Surrogate-model predictions

surrogate r²SCAN+rVV10 run on Pnna BiNbO4(010) on P4/mbm KAlF4(102) finished: work of separation = 0.5 J/m²